The following values are all machine-learning estimates of the named functional's results, rather than calculations or measurements. Some random noise has been added.

With ML-HSE06, the pair binding energy for the first-neighbour pair formed by the Ni_Mo substitutional defect and substitutional N on the S site in monolayer MoS$_{2}$ (remark: all defects neutral) is 0.8 eV.
Modelling the (Co_i–Zr_i) defect complex in bixbyite In2O3 with ML-HSE06, one finds that the binding energy (positive if they attract) (between neutral defects) is 0.7 eV.
Modelling a Na dopant on a Mo site next to a Hf interstitial defect (Na_{Mo}–Hf_{i}) in molybdenite (MoS2) (P63/mmc, #194) with ML-HSE06, one finds that the Eb (neutral defects, energy cost of separating the pair) is about 4.9 eV.
The table lists the ML-HSE06 association energy (positive = bound) for neutral pair from neutral constituents for the S<sub>i</sub>–N<sub>Se</sub> center in ZnSe as about 1.9 eV.
For the pair binding energy (positive = bound) for neutral defects for the complex formed by a Li-for-Zn substitution and an As-for-Te substitution in cubic ZnTe, the ML-HSE06 value is 0.3 eV.
For the binding energy for neutral pair from neutral constituents (energy cost of separating the pair) for the Br-Y pair ($\mathrm{Br_{S}}$–$\mathrm{Y_{Zn}}$) in cubic ZnS, the ML-HSE06 value is -0.2 eV.
According to ML-HSE06, the binding energy (neutral pair from neutral constituents, positive if bound) for a nearest-neighbor Re_La–Nb_i pair in rhombohedral perovskite LaAlO3 equals 7.4 eV.
Result for F on N's site next to interstitial C in BN (F-43m), ML-HSE06 level, binding energy (positive if they attract) (between neutral defects): 2.16 eV.
In the case of Cr on Al's site next to interstitial O in zinc-blende AlAs (F-43m), the binding energy (positive if they attract) (between neutral defects) from ML-HSE06 is 0.9 eV.
ML-HSE06 predicts the pair dissociation energy (energy needed to split the neutral pair into isolated neutral defects) for an added Cr atom on top of the layer immediately neighbouring an extra Ru atom on the monolayer in monolayer WS$_{2}$ to be about 2.8 eV.
ML-HSE06 puts the binding energy (positive if they attract) (between neutral defects) for an interstitial palladium atom adjacent to a lanthanum-for-silicon substitution in zircon-type ZrSiO$_4$ at 6.1 eV.
The ML-HSE06 prediction for the pair binding energy (neutral charge states, negative if unbound) of an adsorbed Sc atom trapped at an empty Se lattice site in monolayer WSe$_{2}$ is 3.7 eV.
The ML-HSE06 result for the association energy for neutral defects (positive = bound) of a pair made of substitutional Re on the Ga site and Ru at an interstitial site (Re_Ga–Ru_i) in CuAu-type InGaAs2 (ordered alloy structure) is about 1.22 eV.
ML-HSE06 predicts the Eb (neutral pair from neutral constituents, positive = bound) for a Cr interstitial defect complexed with a Zn interstitial defect in hexagonal La₂O₃ (P3̄m1, No. 164) to be 0.9 eV.
